Within ML-r2SCAN, Y16Ta4Ge4Pt7 (Immm) is found to have an ε2 at 633 nm of 19.
PdCo5Au4 (P4/mmm) was studied in ML-r2SCAN, where its ε2 at 633 nm equals 18.
the gold magnesium palladium silicide AuMgPd2Si2 (P-3m1) was studied in ML-r2SCAN, where its ε2 at 633 nm equals 13.
the calcium iron silicide Ca2FeSi (P4_222) was studied in ML-r2SCAN+rVV10, where its ε2 at 633 nm equals 13.
TiTa2Sn (Pmm2) was studied in ML-r2SCAN, where its ε2 at 633 nm equals 23.
Within ML-r2SCAN, Ir5Se4Si2Sn3Sr5Te6 (R-3m) is found to have an ε2 at 633 nm of 8.
Within ML-r2SCAN+rVV10, the lead gold fluoride PbAuF (Cmcm) is found to have an ε2 at 633 nm of 6.
BBi2F2 (I4/mmm) was studied in ML-r2SCAN, where its ε2 at 633 nm equals 6.
intermetallic Ir2AuSn4 (R-3m) was studied in ML-r2SCAN, where its ε2 at 633 nm equals 15.
intermetallic RhZn6 (Cmcm) was studied in ML-r2SCAN, where its ε2 at 633 nm equals 17.
intermetallic Ca5La5Ti12V2 (F-43m) was studied in ML-r2SCAN, where its ε2 at 633 nm equals 20.
Within ML-r2SCAN, the tin tantalum selenide SnTaSe2 (P-6m2) is found to have an ε2 at 633 nm of 10.
Ba2Pt17 (R-3m) was studied in ML-r2SCAN, where its ε2 at 633 nm equals 22.
Within ML-r2SCAN, intermetallic ZrVWAl (F-43m) is found to have an ε2 at 633 nm of 23.
Within ML-r2SCAN, intermetallic TaNi4Zn3 (P4/mmm) is found to have an ε2 at 633 nm of 17.
Within ML-r2SCAN, intermetallic CaPd2Ga5 (Immm) is found to have an ε2 at 633 nm of 25.